These calculated values have been blurred a little, so none is exact

monoclinic ZrO2, interstitially diffusing Cr with charge +3, unpaired electrons: 3 | approximate r2SCAN | migration barrier (along [1 0 1]): 1.92 eV
zinc-blende InP, diffusing Be interstitials in the +2 charge state | approximate HSE06 | long-range migration barrier (in all three dimensions): 0.46 eV
GeO2 [P3121], interstitial Fe in the +3 charge state, α-quartz, unpaired electrons: 5 | approximate r2SCAN | diffusion barrier (along [0 0 1]): 0.74 eV
Cu [Fm-3m], He_int, fcc | approximate r2SCAN | migration enthalpy (in all three dimensions): 0.18 eV
zinc-blende GaP, interstitial N in charge state 0, unpaired electrons: 1 | approximate r2SCAN | activation energy for migration (in all three dimensions): 1.09 eV
zinc-blende GaAs, mobile interstitial Zn in charge state 0 | approximate r2SCAN | rate-limiting migration barrier (in all three dimensions): 1.12 eV
α-Al2O3, Fe_Al–V_Al complex with charge -3, unpaired electrons: 5 | approximate r2SCAN (remark: 1 of the search's elastic bands or relaxations gave no result, which could hide a lower path) | migration energy (in all three dimensions): 2.74 eV
SiGe, ordered as zinc blende (the real alloy is random), -1 state of H atom at an interstitial site | approximate r2SCAN | rate-limiting migration barrier (in all three dimensions): 1.02 eV
TiO2, mobile interstitial F with charge -1, anatase | approximate HSE06 | migration energy (in all three dimensions): 0.11 eV
hafnon, HfSiO4, interstitial Ni with charge 0 | approximate HSE06 | long-range migration barrier (along [0 0 1]): 0.32 eV
ZnO, diffusing In interstitials [+3], wurtzite | approximate r2SCAN (remark: r2SCAN's barrier changed by +0.34 eV from the smaller supercell to the larger, so it may not be converged in the cell's size) | migration barrier (within the (0 0 1) plane): 1.35 eV
In2O3 [Ia-3], Sn on In moving with a neighbouring V_In, q = -2, bixbyite | approximate r2SCAN | activation energy for migration (in all three dimensions): 2.64 eV
BN, +2 state of Sn atom at an interstitial site, zinc-blende | approximate r2SCAN | activation energy for migration (in all three dimensions): 6.96 eV
CoSi2 [Fm-3m], vacancy-mediated As diffusion, fluorite-type, on Si's site, paired with a vacancy of Si | approximate r2SCAN | energy barrier for diffusion (excluding formation) (in all three dimensions): 2.07 eV